At the ML-DFT (r2SCAN) level, PdSiSeS2(201) surface (space group C2/m) (from the bulk band edges) shows an ionization energy of 6.02 eV.

According to ML-hybrid DFT (HSE06), LuInO3(10-10) surface (space group P-3) (from the bulk band edges) has an ionization energy of 6.50 eV.

At the ML-DFT (r2SCAN) level, La2Si2Ni4S2O17(012) surface (space group P21212) (from the bulk band edges) shows an ionization energy of 6.51 eV.

At the ML-hybrid DFT (HSE06) level, the (210) surface of Sr2MnWO6 (space group Fm-3m) (from the bulk band edges) shows an ionization energy of 4.53 eV.